| Compound | Space group | Case | Theory | Remark | Result |
|---|---|---|---|---|---|
| Ca2 Ta1 Te4 (015) | Immm | - | ML-DFT (r2SCAN) | - | work function Φ 4.19 eV |
| O2 Te1 | C2/c | N(Te) defect | ML-r²SCAN+rVV10 with HSE06 band edges | further charges may be stable | acceptor ionization energy (0/-) 1.11 eV |
| amorphous Si63B24Hf13 at 2.590 g/cm³ | - | - | ML-r²SCAN+rVV10 | a learned potential made the glass | energy of formation 0.13 eV atom⁻¹ |
| HfSiS contact to ML WSSe (S side down) | - | - | ML-r²SCAN+rVV10 with HSE06 band edges | this method failed a lab check | electron Schottky barrier 0.79 eV |
| amorphous Si70Y23B7 oxide | - | - | ML-DFT (r2SCAN) | a learned potential made the glass | static relative permittivity 6.51 |
| Hf4 Mg2 Mo2 Ni22 Ta3 | Cm | - | ML-r²SCAN, quasi-harmonic to first order | - | average linear CTE at room temperature (r2SCAN) 9.1 ppm/°C |
| largely disordered La3Hf on amorphous ZrO2 with 4.5 O/nm² between them | - | - | ML-DFT (r2SCAN) | a learned potential made the glass | ideal work of separation with unrelaxed surfaces 4.41 J m⁻² |
| amorphous La2O3-SiO2-TiO2 (32.1 mol% TiO2 and 23.5 mol% La2O3, balance SiO2) | - | - | ML-DFT (r2SCAN) | a learned potential made the glass | ΔEf -3.31 eV atom⁻¹ |
| ZrCdGa | P-62m | - | ML-DFT (r2SCAN) | - | ħω_p 2.06 eV |
| crystalline Ag3Cu/amorphous HfSiO4 gate stack | - | - | ML-DFT (r2SCAN) | a learned potential made the glass | ideal work of separation with unrelaxed surfaces 0.32 J m⁻² |
| Be3 K6 O25 V4 Y6 | P-1 | - | ML-hybrid DFT (HSE06) | - | ion-clamped dielectric constant 3.12 |
| B2 Ru5 V2 Zr1 | P4/mbm | - | ML-DFT (r2SCAN) | - | ħω_p 2.50 eV |
| Cs3VO3S | P21/m | V on S's site | ML-DD-RSH-CAM | further charges may be stable | acceptor ionization energy (0/-) 4.61 eV |
| BiMgScSe4 | R-3m | (10-11) surface | an ML model of the study of adsorption in HSE06+D4 (starting from r²SCAN's structures) | - | HSE06-D4 adsorption energy of CO -0.60 eV |
| Au1 Ge3 La4 | Pmm2 | - | ML-DFT (r2SCAN) | - | K0 65 GPa |
| K1 N5 O2 Si2 | Pm | - | ML-DFT (r2SCAN) | - | modulus of rigidity 40.6 GPa |